Neural-network predictions for known or invented materials (not first-principles results).

At the ML-r2SCAN level, AgZrO(AsO4) [C2/c] (remark: without LO-TO splitting) shows a top optical phonon of 896 cm⁻¹.
At the ML-r2SCAN level, YRh₄O₈ [C2/m, No. 12] (remark: without LO-TO splitting) shows a top optical phonon of 633 cm⁻¹.
According to ML-r2SCAN, Ba₂AsN₃ [Cmce, No. 64] (remark: without LO-TO splitting) has a top optical phonon of 845 cm⁻¹.
According to ML-r2SCAN+U, Li₂NaMnF₆ [I4/mmm, No. 139] (remark: without LO-TO splitting) has a top optical phonon of 620 cm⁻¹.
At the ML-r2SCAN level, AcGaWO6 [P312] (remark: without LO-TO splitting) shows a top optical phonon of 785 cm⁻¹.
According to ML-r2SCAN, Hf₃Si [Pm3̄n, No. 223] (remark: without LO-TO splitting) has a top optical phonon of 227 cm⁻¹.
According to ML-r2SCAN, Sr₈ReBiPt₈O₂₂ [P2₁/c, No. 14] (remark: without LO-TO splitting) has a top optical phonon of 722 cm⁻¹.
According to ML-r2SCAN+rVV10, Cd4TeS3 [P-43m] (remark: without LO-TO splitting) has a top optical phonon of 271 cm⁻¹.